Properties predicted by machine learning for known or invented materials (not first-principles results).

With ML-r²SCAN, we obtain for CdZn2O3 (space group Cmc21) a bulk modulus K of 134 GPa. Calculations on SnAl16Ni7O32 (space group No. 8) with ML-r2SCAN+U yield a shear modulus G of 81 GPa. Calculations on Cs2TlInBr6 (space group Fm-3m) with ML-r2SCAN+rVV10 yield an electron effective mass m* of 0.33 m₀. With ML-r2SCAN+rVV10, we obtain for Y2TeS2 (space group Pmmn) (at 300 K) an isotope-pure lattice thermal conductivity (LTC) of 4.0 W/m-K. With ML-r²SCAN, we obtain for Al3Cr2V4C3 (space group No. 15) a bulk modulus K of 169 GPa. With ML-r2SCAN+rVV10, we obtain for C19H30I2N5Nb (space group No. 1) an electron effective mass m* of 18.8 m₀. With ML-r²SCAN, we obtain for a Re3Pd/HfSiO4 stack (remark: a learned potential made the glass) an unrelaxed work of separation of 0.95 J/m2. With ML-r²SCAN, we obtain for the (211) face of CrFeY2O6 (space group No. 14) an E_surf of 1.54 J/m2.